Rough figures, taken from calculations and perturbed at random

monoclinic HfO2 [P21/c], complex of W replacing a Hf atom and a Zr atom occupying a Hf site
functional: approximate HSE06
charge-conserving binding energy for W_Hf(0) + Zr_Hf(0) → W_Hf–Zr_Hf(0): 0.04 eV

α-Al2O3, C on O's site next to F on O's site
functional: approximate HSE06
pair binding energy at total charge +2: 0.01 eV

zinc-blende SiGe, B on the Ge site next to interstitial H, an ordered alloy
functional: approximate HSE06
binding energy (Fermi level at the conduction band's bottom): -0.16 eV

α-quartz SiO2, Mg on Si's site next to P on Si's site
functional: approximate HSE06
remark: the host may rearrange around Mg_Si–P_Si(-3); Mg_Si–P_Si(-3) may not be converged
complex binding energy for total charge -3: -0.44 eV

HfZrO4 [Pc], W on Hf's site next to a vacancy of Zr, an ordered alloy
functional: approximate HSE06
remark: some electrons of W_Hf–v_Zr(-7) may be the host's own; W_Hf–v_Zr(-7) may not be converged; some electrons of W_Hf(-3) may be the host's own; v_Zr can rearrange into a lower defect; a level of W_Hf–v_Zr may be missing
fixed-charge binding energy (q = -7): -1.26 eV

beta-Ga2O3, interstitial H paired with the Mg-on-Ga substitution at nearest-neighbour distance
functional: approximate HSE06
binding energy for E_F pinned at the conduction band's bottom: 0.52 eV

baddeleyite (ZrO2), Al on the Zr sublattice paired with Ca at a site normally held by Zr at nearest-neighbour distance
functional: approximate HSE06
remark: the host may rearrange around Al_Zr–Ca_Zr(0); the host may rearrange around Ca_Zr(0)
fixed-charge binding energy for Al_Zr(0) + Ca_Zr(0) → Al_Zr–Ca_Zr(0): 1.28 eV

wurtzite ZnO [P63mc], complex of substitutional gallium on the zinc sublattice and substitutional silicon on the zinc sublattice
functional: approximate HSE06
binding energy (positive if they attract) (Fermi level at the valence band's top): -0.99 eV

silicon, Se_Si-V_Si pair
functional: approximate HSE06
remark: the host may rearrange around v_Si(-2)
binding energy for E_F pinned at the conduction band's bottom: 2.59 eV

alpha-GaN, complex of P on the N sublattice and the Mn_Ga substitutional defect at nearest-neighbour separation
functional: approximate HSE06
stabilization energy of the pair in Mn_Ga(+1) + P_N(0) → Mn_Ga–P_N(+1): 0.83 eV

4H-SiC, Be on Si's site next to interstitial O
functional: approximate HSE06
remark: Be_Si–O_i can rearrange into a lower defect
fixed-charge binding energy (q = -2): 1.01 eV